Machine-learned estimates follow: all values approximate what the named method would give, and none is a calculation or measurement. Some random noise has been added.

Evaluating the binding energy of the complex (neutral defects, energy released on pairing) for the magnesium–carbon complex (Mg_Ge–C_Si) in zinc blende Si0.5Ge0.5 (alloy with ordered site occupancy) with surrogate hybrid DFT (HSE06) gives 1.54 eV.
For Hf on Ge's site next to Sn on Ge's site in diamond-cubic Ge (Fd-3m), surrogate hybrid DFT (HSE06) gives the pair binding energy for neutral defects (positive means attraction) as 0.5 eV.
Applied to an interstitial O atom bound to the vacancy-centred Si3V cluster in diamond-cubic germanium (remark: all defects neutral), surrogate hybrid DFT (HSE06) gives the incremental interstitial binding energy as about 3.26 eV.
Our surrogate hybrid DFT (HSE06) estimate of the E_bind (neutral pair from neutral constituents, positive if bound) for a defect pair of a B interstitial and S at a substitutional site in Si is 2.90 eV.
The surrogate hybrid DFT (HSE06) functional places the pair binding energy (neutral defects, positive if bound) for Li_i–F_Ge in zinc blende SiGe (ordered mixed crystal) at 1.6 eV.
Property: binding energy E_b (energy cost of separating the pair) for neutral pair from neutral constituents; system: Li on Si's site next to interstitial Al in zinc-blende SiGe (F-43m, an ordered alloy); surrogate hybrid DFT (HSE06) value: 3.2 eV.
